# Neural-network predictions for real and hypothetical materials (not calculations)

[ML-r2SCAN+rVV10] orthorhombic Nb3PtAgGa (Pmn21, no. 31), (100)-oriented surface: surface energy = 2.20 J/m2
[ML-DFT (r2SCAN)] cubic Zr2AsZn (Fm-3m, no. 225): formation energy = -0.63 eV/atom
[ML-DFT (r2SCAN)] trigonal Nd2O3 (P-3m1, no. 164), (0001)-oriented surface, from the bulk band edges (remark: 4f levels left out): ionization energy = 6.08 eV
[an ML model of the study of adsorption in HSE06+D4 (starting from r2SCAN+rVV10's structures)] tetragonal In3SbS4 (P4/mmm, no. 123), (111)-oriented surface: adsorption energy of CO by HSE06+D4 = -0.24 eV